# Learned estimates of DFT results for real and hypothetical materials

CuAu(101) on RuB2(110) (ruthenium diboride structure) by ML-r²SCAN+rVV10 (remark: this method failed a lab check) → interfacial cleavage energy 2.91 J m⁻²
TiN(001) on Ti-ended Ti2GaC(0001) (211 MAX structure) by ML-r²SCAN+rVV10 (remark: this method failed a lab check) → interfacial cleavage energy 2.98 J m⁻²
Cd(0001) on CaMoO4(112) (scheelite structure) by ML-r²SCAN+rVV10 (remark: this method failed a lab check) → interfacial cleavage energy 0.41 J m⁻²
La(111) on top of LiF(001) by ML-r²SCAN+rVV10 (remark: this method failed a lab check) → interfacial cleavage energy 0.32 J m⁻²